Estimates for ideal, clean interfaces

formula	theory	remark	work of separation [J/m²]
hexagonal NdGa$_{2}$(10$\bar{1}$1)/fcc Pt(111) interface	surrogate r2SCAN+rVV10	-	3.92
cubic YH$_{2}$(111)/β′-NbRu(101) interface	surrogate r2SCAN+rVV10	-	2.62
cubic YZn(110)/monoclinic CuAl(10$\bar{1}$) interface	surrogate r2SCAN+rVV10	-	2.62
P63/mmc Hf(0001) on F-43m ZnSe(110)	surrogate r2SCAN+rVV10	this method failed a lab check: work of separation	2.35
B2 HoRh(111)/fcc Pd(111) interface	surrogate r2SCAN+rVV10	-	3.75
monoclinic Ga$_{4}$GeO$_{8}$(001)/cubic SrZrO$_{3}$(100) interface	surrogate r2SCAN+rVV10	-	1.73
rhombohedral LaCuO$_{3}$(11$\bar{2}$0)/tetragonal TiAl(001) interface	surrogate r2SCAN+rVV10	-	6.64
P63/mmc Re(10-10) on R-3m TlBiS2(10-14)	surrogate r2SCAN+rVV10	this method failed a lab check: work of separation	2.42
P213 RhSi(100) on F-43m BP(100)	surrogate r2SCAN+rVV10	this method failed a lab check: work of separation	3.34
Fm-3m CoSi2(110) on P63/mmc GaSe(0001)	surrogate r2SCAN+rVV10	this method failed a lab check: work of separation	0.38
orthorhombic NaAlF$_{4}$(010)/cubic SnF$_{3}$(100) interface	surrogate r2SCAN+rVV10	-	0.3
cubic FeCo(110)/cubic Pd$_{16}$S$_{7}$(110) interface	surrogate r2SCAN+rVV10	-	3.04